Task: estimate the ML-r²SCAN result for a dilute Ga impurity in Ti (P6_3/mmc, hexagonal).
Answer: solution enthalpy referenced to the pure solute element -1.15 eV

Task: estimate the ML-r2SCAN+rVV10 result for amorphous Sb39Ge29Se32 (remark: a learned potential made the glass).
Answer: elastic modulus (E) 32.0 GPa

Q: What does ML-r2SCAN+rVV10 give for CrSb (10-10) on BeO (11-20) (remark: this method failed a lab check)?
A: The work of separation is 0.27 J/m2.

Q: What does ML-r2SCAN+rVV10 give for RhIrSnTe (Pmn21)?
A: The plasma frequency is 3.41 eV.

Task: estimate the ML model of a learned potential result for amorphous As0.4Te0.28Ge0.15Ga0.11Se0.06.
Answer: volumetric mass density 5.00 g/cm^3

Task: estimate the ML-r2SCAN with HSE06 band edges result for TaRu on InGaP2(001) (remark: this method failed a lab check).
Answer: electron Schottky barrier 0.78 eV

Q: What does ML-r2SCAN with HSE06 band edges give for a N dopant on a Se site (N_{Se}) in Na2PtSe2 (Cmc2_1, orthorhombic) (remark: further charges may be stable)?
A: The transition level ε(0/-) measured from the VBM is 1.55 eV.

Task: estimate the ML-HSE result for Cd(IO3)Ru (P2_12_12_1, orthorhombic) (remark: without LO-TO splitting).
Answer: highest Γ-point phonon frequency 773 cm^-1

Task: estimate the ML-r2SCAN+rVV10 result for V2O5 (C2/m, monoclinic).
Answer: average lattice thermal conductivity κL at room temperature without isotope scattering (Boltzmann transport equation, r2SCAN) 6.9 W/(m·K)

Q: What does ML-r2SCAN with HSE06's shift give for amorphous Te0.49Ge0.43Se0.08 (remark: a learned potential made the glass; this method failed a lab check)?
A: The estimated Tauc bandgap Eg is 0.41 eV.

Q: What does ML-r²SCAN give for Li2CaPbF8 (I-4, tetragonal)?
A: The estimated electronic band gap is 3.71 eV.

Task: estimate the ML-r²SCAN result for Mg2W2O7 (Aea2, orthorhombic).
Answer: shear modulus μ 87 GPa

Task: estimate the ML-r2SCAN+D3 result for amorphous Se0.51Bi0.3Ge0.19 (remark: a learned potential made the glass).
Answer: estimated band gap Eg excluding band-tail states 1.46 eV

Task: estimate the ML-r2SCAN+rVV10 result for Sr4Al7BSe16 (Pmm2, orthorhombic) (temperature: 300).
Answer: average lattice thermal conductivity κL at room temperature without isotope scattering (Boltzmann transport equation, r2SCAN) 0.80 W/(m·K)

Q: What does ML-r²SCAN give for CaTbNi2In4 (Amm2) (remark: 4f levels left out)?
A: The estimated electronic band gap is 0.00 eV.

Q: What does ML-r2SCAN with hybrid band edges give for a-Mg2Y2O5 on GaN (remark: a learned potential made the glass; this method failed a lab check)?
A: The conduction band step from GaN to Mg2Y2O5 is 1.19 eV.

Q: What does ML-r2SCAN+rVV10 give for Sr2BaSbN (P4/mmm, tetragonal)?
A: The E_f is -1.09 eV atom⁻¹.

Task: estimate the ML-r²SCAN result for K2Ga2S3 (C2/m, monoclinic).
Answer: mh* 1.00 m_e

Q: What does ML-r²SCAN give for SrCo2P2(101) (I4/mmm, tetragonal)?
A: The workfunction is 4.36 eV.

Q: What does ML-r2SCAN+rVV10 give for amorphous hafnium oxynitride (HfO1.797N0.135) (remark: a learned potential made the glass)?
A: The formation energy E_f is -3.58 eV atom⁻¹.

Q: What does ML-r²SCAN give for the NiTi/a-SiO2 interface (remark: a learned potential made the glass; this method failed a lab check)?
A: The metal gate effective work function is 3.87 eV.

Q: What does ML-r²SCAN give for a neutral Te vacancy (V_{Te}) in Sr3Gd6Sc2Te3S12 (P312, trigonal) (at the Te-rich extreme)?
A: The E_f is 3.26 eV.

Q: What does an ML model of a dielectric-dependent hybrid+SOC give for PbZr0.25Ti0.75O3/BaSnO3 on La0.5Y0.5Al0.25Sc0.75O3(001) (remark: this method failed a lab check)?
A: The valence band step from BaSnO3 to PbZr0.25Ti0.75O3 is 1.64 eV.

Task: estimate the ML-r²SCAN result for amorphous silicon aluminum tantalum oxynitride (Si0.67Al0.21Ta0.12O1.235N0.48) (remark: a learned potential made the glass).
Answer: energy of formation -2.34 eV atom⁻¹

Task: estimate the ML-r2SCAN+rVV10 with HSE06 band edges result for Ru (0001) on top of BaO (001) (rock salt structure).
Answer: electron Schottky barrier 1.53 eV

Q: What does ML-r2SCAN+rVV10 with HSE06 band edges give for NiAl(110) on HfGeO4(001) (scheelite structure)?
A: The electron Schottky barrier is 1.73 eV.

Task: estimate the ML-r2SCAN+rVV10 result for Cu3BiC16 (Cmmm, orthorhombic).
Answer: compression modulus 118 GPa

Task: estimate the ML-r2SCAN with HSE06 band edges result for Ca on Sc's site in YSc3O6 (P21/m) (remark: further charges may be stable).
Answer: transition level ε(+/0) measured from the VBM 0.22 eV

Task: estimate the ML-r²SCAN result for Ba3Ag4Al4 (I-43m).
Answer: electron-phonon resistivity at 300 K 83 μΩ-cm

Q: What does ML-r²SCAN give for Y3Ti5 (P6_3/mmc, hexagonal) (remark: without LO-TO splitting)?
A: The highest Γ-point phonon frequency is 228 cm^-1.

Q: What does ML-r²SCAN give for Ba2RaO3 (Immm, orthorhombic)?
A: The estimated electronic band gap is 2.24 eV.

Task: estimate the ML model of a learned potential result for amorphous silicon aluminum scandium oxynitride (Si0.68Al0.26Sc0.06O1.205N0.423).
Answer: volumetric mass density 2.68 g/cm^3